formula, space group, system, functional, remark, result
NaHf2N3, "I4/mmm, No. 139", (103) surface, ML-r²SCAN, -, ionization potential 3.46 eV
Y4SiSe2, Cmcm, -, ML-r2SCAN+rVV10, -, estimated band gap 0.00 eV
RbLiZnS2, "I-4m2, No. 119", (001) surface, ML-r²SCAN, -, ionization potential 2.59 eV
Mg2GaAsN4, Pmn21, (010) surface, ML-r²SCAN, -, ionization potential 4.64 eV
junction between AlAs and In0.0625Al0.3125Ga0.625As0.875P0.125 (substrate: GaAs(001)), -, -, ML-HSE06 with spin–orbit coupling, this method failed a lab check, valence band step from In0.0625Al0.3125Ga0.625As0.875P0.125 to AlAs -0.37 eV
Mg3CoV16O36, I4, -, ML-r2SCAN+U, -, enthalpy of formation -2.43 eV atom⁻¹
AgSSiN, "Pnnm, No. 58", -, ML-r²SCAN, -, bulk modulus K 102 GPa
amorphous Si0.59Al0.35B0.06O1.588N0.138, -, -, ML-r2SCAN+rVV10, a learned potential made the glass, E 91 GPa
GaAlTeSe, "P6_3mc, No. 186", -, ML-r2SCAN+rVV10, -, "isotopically pure average lattice thermal conductivity at 300 K (r2SCAN, BTE) 15.3 W/m·K"
Pt7Pd5, "P-1, No. 2", -, ML-r²SCAN, -, estimated band gap 0.00 eV
Pb3Cd2O8, "C2/m, No. 12", -, ML-r²SCAN, -, optical dielectric constant 5.42
MgS0.125Se0.875/In0.125Al0.0625Ga0.8125As0.0625Sb0.9375 on GaSb(001), -, -, ML-HSE06 with spin–orbit coupling, this method failed a lab check, valence band step from In0.125Al0.0625Ga0.8125As0.0625Sb0.9375 to MgS0.125Se0.875 -2.26 eV